Surrogate-model predictions for known or invented materials (not calculations)

ML-r2SCAN+rVV10 run on La5YN6 [C2/m] finished: negative ratio of transverse to axial strain = 0.266
ML-r2SCAN+U run on ZrTa2O6 [P42/mnm] finished: negative ratio of transverse to axial strain = 0.319
ML-r2SCAN meta-GGA run on MoMnCo2 [P4/mmm] finished: negative ratio of transverse to axial strain = 0.272
ML-r2SCAN meta-GGA run on Sc4SnO [C2/c] finished: negative ratio of transverse to axial strain = 0.284